Estimates for ideal, clean interfaces

{"compound": "Pm-3m LiTl(100) on I4/mcm Fe2B(101)", "method": "ML-r²SCAN+rVV10", "ideal work of separation (W_sep) [J m⁻²]": 2.22}
{"compound": "P4/mcc NbTe₄(100)/P6₃/mmc Ti(10-10) interface", "method": "ML-r²SCAN+rVV10", "ideal work of separation (W_sep) [J m⁻²]": 2.66}
{"compound": "P4/nmm PaAs2(001) on Pnma PtGe(001)", "method": "ML-r²SCAN+rVV10", "ideal work of separation (W_sep) [J m⁻²]": 1.51}
{"compound": "Mg(0001)/Mg-terminated KMgF₃(001) interface", "method": "ML-r²SCAN+rVV10", "remark": "this method failed a lab check: a work of adhesion's change between two substrates", "separation work [J m⁻²]": 0.35}
{"compound": "P42/mnm FeGa3(111) on Pnma PbCl2(001)", "method": "ML-r²SCAN+rVV10", "ideal work of separation (W_sep) [J m⁻²]": 0.74}
{"compound": "Cmcm ZrSi(001) on R-3m RbLuO2(10-14)", "method": "ML-r²SCAN+rVV10", "remark": "this method failed a lab check: work of separation", "ideal work of separation (W_sep) [J m⁻²]": 0.75}
{"compound": "P6₃/mmc Zn(0001)/Pnma Ca₂Sn(100) interface", "method": "ML-r²SCAN+rVV10", "remark": "this method failed a lab check: work of separation", "ideal work of separation (W_sep) [J m⁻²]": 1.37}
{"compound": "P6₃/mmc Ti₂AlN(0001)/P6₃/mmc Dy(0001) interface", "method": "ML-r²SCAN+rVV10", "ideal work of separation (W_sep) [J m⁻²]": 3.1}
{"compound": "P63/mmc V2AlC(0001) on P4/mmm PdHg(101)", "method": "ML-r²SCAN+rVV10", "ideal work of separation (W_sep) [J m⁻²]": 3.62}
{"compound": "R-3c NdAlO₃(11-20)/R-3c LaAlO₃(10-14) interface", "method": "ML-r²SCAN+rVV10", "ideal work of separation (W_sep) [J m⁻²]": 3.51}
{"compound": "Ibam Ti6Ge5(110) on Pm-3m YAg(110)", "method": "ML-r²SCAN+rVV10", "ideal work of separation (W_sep) [J m⁻²]": 2.54}
{"compound": "Fm-3m NiSi₂(110)/Fm-3m KH(110) interface", "method": "ML-r²SCAN+rVV10", "remark": "this method failed a lab check: work of separation", "ideal work of separation (W_sep) [J m⁻²]": 1.28}